* Ge3 Zr5 (I4/mcm, No. 140): ML-r2SCAN resistivity ρ at 300 K 66 μΩ cm
* Au3 Cd1 (I4/mmm, No. 139): ML-r2SCAN resistivity ρ at 300 K 5 μΩ cm
* Ge1 N1 Ti3 (Cmcm, No. 63): ML-r2SCAN resistivity ρ at 300 K 31 μΩ cm
* La8 N6 Sc1 (R-3, No. 148): ML-r2SCAN resistivity ρ at 300 K 67 μΩ cm
* Mn3 W1 (Immm, No. 71): ML-r2SCAN resistivity ρ at 300 K 45 μΩ cm
* Ni4 Pt1 V1 (F-43m, No. 216): ML-PBEsol + SOC resistivity ρ at 300 K 28 μΩ cm
* MnAu4 (R-3): ML-r2SCAN resistivity ρ at 300 K 8 μΩ cm
* Ca3 Ni1 Ti2 (P6_3/mcm, No. 193): ML-r2SCAN resistivity ρ at 300 K 81 μΩ cm
* La2Ir3Zr5 (Ibam): ML-r2SCAN resistivity ρ at 300 K 176 μΩ cm
* Al1 Au1 Ni2 (F-43m, No. 216): ML-r2SCAN resistivity ρ at 300 K 7 μΩ cm
* LaBeSi2 (P-4m2): ML-PBEsol resistivity ρ at 300 K 23 μΩ cm
* Ta2C (P-31m): ML-r2SCAN resistivity ρ at 300 K 26 μΩ cm
* Hf4 Lu3 Te6 (Pnnm, No. 58): ML-PBEsol resistivity ρ at 300 K 77 μΩ cm
* Bi2 Ta1 V1 (Amm2, No. 38): ML-r2SCAN resistivity ρ at 300 K 113 μΩ cm
* Cr5 Ir8 La2 Sb2 Si1 (Cmmm, No. 65): ML-r2SCAN resistivity ρ at 300 K 94 μΩ cm
* In1 Mo3 N5 (P4/mmm, No. 123): ML-r2SCAN resistivity ρ at 300 K 52 μΩ cm